Formula & Symmetry & System & Theory & E$_{vac}$ − E$_F$ [eV] \\
\hline
Tm3Rh2Ge2 & Pbcm & (101) surface & ML-r²SCAN & 3.28 \\
Ga$_2$NiSc$_2$ & #12 & (20-1) facet & ML-r²SCAN & 3.29 \\
BaIr$_4$Sn$_6$ & #121 & (102) facet & ML-r²SCAN & 3.83 \\
NTiZr$_3$ & #221 & (211) facet & ML-r²SCAN & 3.31 \\
ordered Sr$_3$Ca$_2$Mg$_{0.8}$Hg$_{1.2}$Al & #47 & (110) facet & ML-r²SCAN & 2.70 \\
CoFe$_2$Pd & #123 & (102) facet & ML-r²SCAN & 4.73 \\
Ga$_{10}$La$_3$Li & #47 & (120) facet & ML-r²SCAN & 3.82 \\
TiCaPd2 & P4/mmm & (210) surface & ML-r²SCAN & 3.29 \\